Machine-learning estimates for materials that may not exist (not simulated directly).

ML-r2SCAN run on Mg-doped Ag at 600 K finished: free energy change per solute atom on segregation from the bulk to grain boundaries = -0.14 eV
ML-r2SCAN run on trigonal Al35 N36 V1 [P3m1, #156] finished: ε_elec from r2SCAN = 4.43
ML-r2SCAN+rVV10 run on orthorhombic Al1 As1 Mg6 Te7 Zn1 [Pma2, #28] finished: formation energy per atom = -0.88 eV/atom
ML-r2SCAN run on hexagonal C2 Mo1 U1 [P6_3/mmc, #194] finished: shear modulus of elasticity = 137 GPa
ML-r2SCAN with HSE06 band edges run on triclinic Bi3 Cu3 P2 S8 [P1, #1], Cl_S (remark: further charges may be stable) finished: (+/0) charge transition level above the VBM = 1.30 eV
an ML model of a dielectric-dependent hybrid+SOC run on KNb0.75Ta0.25O3/PbTiO3, pseudomorphic on BaSn0.25Ti0.75O3(001) (remark: this method failed a lab check) finished: valence band discontinuity ΔEv (positive if higher in KTa0.25Nb0.75O3) = -0.99 eV
ML-r2SCAN run on hexagonal Ir1 P2 Sn1 [P6_3/mmc, #194] finished: intrinsic resistivity at 300 K = 28.6 μΩ cm
ML-HSE06 run on orthorhombic Ge5 Rh3 Sr2 [Ibam, #72] finished: estimated energy gap = 0.00 eV